The Al–Ni antisite pair in tetragonal Ba3Al4Zn2Si6Ni4 in I4mm, no. 107 (charge: 0) was studied in ML-DFT-r2SCAN, where its E_f (close antisite pair) equals 0.8 eV.
The Ge–Zr antisite pair in tetragonal ZrZn2Ge in P4/mmm, no. 123 (charge: 0) was studied in ML-DFT-r2SCAN, where its E_f (close antisite pair) equals 2.8 eV.
The Ta–V antisite pair in tetragonal Ta2VO6 in P42/mnm, no. 136 (charge: 0) was studied in ML-r²SCAN+U, where its E_f (close antisite pair) equals 0.9 eV.
The C–S antisite pair in orthorhombic Zr2V4CS6 in Imm2, no. 44 (charge: 0) was studied in ML-DFT-r2SCAN, where its E_f (close antisite pair) equals 2.5 eV.
Within ML-DFT-r2SCAN, the Ga–Au antisite pair in orthorhombic SrAuGa3 in Cmcm, no. 63 (charge: 0) is found to have an E_f (close antisite pair) of 0.2 eV.
Within ML-DFT-r2SCAN, S and Se on each other's sites in Lu2S2Se in I4/mmm (charge: 0) is found to have an E_f (close antisite pair) of 0.1 eV.
Within ML-DFT-r2SCAN, the Mg–Mo antisite pair in orthorhombic Mg3Mo2O9 in Pnma, no. 62 (charge: 0) is found to have an E_f (close antisite pair) of 5.1 eV.
Within ML-DFT-r2SCAN, the Ge–Sc antisite pair in monoclinic Sc2Ge2O7 in C2/m, no. 12 (charge: 0) is found to have an E_f (close antisite pair) of 2.2 eV.
Within ML-DFT-r2SCAN, the S–Cs antisite pair in rhombohedral Cs2La2GeS2 in R-3m, no. 166 (charge: 0) is found to have an E_f (close antisite pair) of 3.7 eV.
The Ni–Si antisite pair in hexagonal BaNi2Si in P63/mmc, no. 194 (charge: 0) was studied in ML-DFT-r2SCAN, where its E_f (close antisite pair) equals 1.8 eV.
Within ML-r²SCAN+U, the Ir–Fe antisite pair in hexagonal LuMnFeBiIr2O12 in P63/mcm, no. 193 (charge: 0) is found to have an E_f (close antisite pair) of 0.5 eV.
Within ML-r²SCAN+rVV10, the Bi–Sb antisite pair in monoclinic BiSb7S12 in C2/m, no. 12 (charge: 0) is found to have an E_f (close antisite pair) of -0.1 eV.